Surrogate-model predictions

## monoclinic HfO2 (P21/c), F on O's site next to interstitial Na
ML-estimated HSE06 results
binding energy for (F(O)–Na(i))⁻ formed from F(O)⁰ + Na(i)⁻ (energy cost of separating the pair): 0.62 eV